Surrogate-model predictions

With surrogate HSE06, we obtain for Mo on Zr's site next to interstitial F in monoclinic ZrO2 (P21/c) an energy lowering upon pairing, Mo_Zr(-1) + F_i(-1) → Mo_Zr–F_i(-2) of -0.08 eV.